Estimated by a model fitted to DFT

{"compound": "zinc-blende AlAs", "system": "vacancy-mediated Si diffusion on the As sublattice, doubly positive", "method": "estimated r2SCAN meta-GGA", "migration barrier [eV]": 2.58}
{"compound": "hexagonal La2O3", "space_group": "No. 164", "system": "C-I pair (C_La–I_O)", "method": "surrogate HSE06 hybrid DFT", "remark": "shallow levels aren't counted", "transition level above valence band (-2/-3) [eV]": 4.18}